Surrogate-model predictions for possibly hypothetical materials (not first-principles results).

We ran ML-r²SCAN on amorphous BTiTaYOx (B:Ti:Ta:Y = 33:28:27:12) (remark: a learned potential made the glass) and found that its static dielectric constant is 15.3.

When CaUBr₆ (C2/c) is calculated with ML-r2SCAN+rVV10, the average electron effective mass is 17.3 m_e.

When Y₁₆Ag₇Au (Cmcm) is calculated with ML-r²SCAN, the K_0 is 57 GPa.

When C12Br11ClN4O2 (P-1) is calculated with ML-r2SCAN+rVV10, the effective mass of a hole (m*_h) is 5.5 m_e.

When AgInSi₂P₄ (I4̄2m) is calculated with ML-HSE06+D3, the predicted E_gap is 1.06 eV.

We ran ML-r2SCAN+U on CdMoF6 (R-3) (remark: without LO-TO splitting) and found that its highest Γ-point phonon frequency is 623 cm^-1.

When amorphous Co–Hf–P (74 at.% Co, 5 at.% Hf and 21 at.% P) is calculated with ML-r²SCAN (remark: a learned potential made the glass), the mass density ρ_m is 8.70 g/cm³.

When a-P₀.₆Si₀.₄O₂.₃/WSe₂ monolayer is calculated with ML-r2SCAN with hybrid band edges (remark: a learned potential made the glass; this method failed a lab check), the conduction-band offset ΔE_c (P₀.₆Si₀.₄O₂.₃ minus WSe₂) is 1.97 eV.